Estimated by a model fitted to DFT

compound, case, theory, binding energy of the complex formed via Mo_Hf(-1) + Y_Hf(-1) → Mo_Hf–Y_Hf(-2) [eV]
monoclinic HfO2, Y substituting for Hf and Mo substituting for Hf side by side, ML-estimated HSE06, -0.19